Values estimated by a neural network.

Task: estimate the ML-r2SCAN+rVV10 shifted to the HSE06 gap result for C18H13Cl2NO3 (space group Cmc21).
Answer: birefringence Δn at long wavelengths 0.31

Task: estimate the ML-r2SCAN shifted to the HSE06 gap result for LaAl2As3 (space group Cmc21).
Answer: birefringence Δn at long wavelengths 0.115